V_Cr⁰ in fcc Cr (Cr-rich) was studied in ML-r2SCAN, where its E_f equals 2.71 eV.
Within ML-r²SCAN+U, SrV8O18 in P2/c is found to have a conduction-band effective mass of 11.6 mₑ.